Output of a DFT surrogate

When Sn2NiRh [C2] is calculated with ML-DFT-r2SCAN, the imaginary dielectric function ε_2 (interband only) at 3 eV is 13.7.

We ran ML-DFT-r2SCAN on NbW4 [R-3m] and found that its average imaginary part of the interband relative permittivity (800–2500 nm) is 31.5.

We ran ML-r2SCAN+rVV10 on a beryllium oxide (10-10)/indium nitride (10-10) junction and found that its shortest nearest-neighbor distance across the interface is 1.77 Å.

We ran ML-r2SCAN+rVV10 on Ni2Te3 [R-3m] (remark: probably metallic, and in good metals electrons carry most of the heat) and found that its glass limit of κ_lat is 0.505 W m⁻¹ K⁻¹.

We ran ML-DFT-r2SCAN on Cs2Ti(BrO3)6 [R-3] (for T = 300 K) and found that its heat-capacity-weighted anharmonic linewidth-to-frequency ratio in percent is 4.24.

When Ca2Ni4AlGe3 [P-4m2] is calculated with ML-DFT-r2SCAN, the color coordinate L* is 79.6.

When HeFe2O3 [Fd-3m] is calculated with ML-r2SCAN+rVV10, the CB1–CB2 separation is 0.01 eV.

When Sr(AsF6)F [C2/m] is calculated with ML-DFT-HSE06, the double refraction is 0.022.